Estimates, from a fitted model

For each compound: ML-estimated Debye characteristic temperature [kelvin]; ML-estimated bulk modulus K [GPa]; ML-estimated Young's modulus [GPa]; ML-estimated melting temperature [K]
Ti3Al0.85Sn0.15C2: 735 160 300 2421
Lu₀.₉₉Y₀.₀₁: 181 48 71 1887
Mg3ZnSnSb2As2: 248 49 64 1039
Ti₃Al₀.₇Ga₀.₃: 468 110 150 1743
LiBi₂Ir (Fm-3m): 149 75 64 1000
Mg(CoSn)₆: 370 130 180 1273
CaCu₂Sb₂: 234 66 57 1190
Y₁.₈In₀.₂O₃: 481 150 170 2440